Machine-learning estimates, not calculations

Calculations on the cubic VN(100)/trigonal PtSe<sub>2</sub>(0001) interface with ML-predicted r²SCAN+rVV10 yield a work of separation of 0.66 J/m². With ML-predicted r²SCAN+rVV10, we obtain for the fluorite-type PtIn<sub>2</sub>(110)/cubic MgSe(100) interface (remark: this method failed a lab check: work of separation) a work of separation of 0.56 J/m². With ML-predicted r²SCAN+rVV10, we obtain for Fm-3m NbN(100) on P4/mmm TiAl(001) a work of separation of 3.78 J/m². With ML-predicted r²SCAN+rVV10, we obtain for P3121 BeF2(10-10) on P21/m ZrS3(001) a work of separation of 0.22 J/m².